# Estimates from a network trained on simulations for real and hypothetical materials (not simulated directly)

At the ML-r2SCAN meta-GGA level, NiCo2FeSe6 (space group R3, #146) shows a predicted bandgap of 0.00 eV.
At the ML-r2SCAN meta-GGA level, Zr2TiRu3 (103) (space group Immm, #71) shows a WF of 3.73 eV.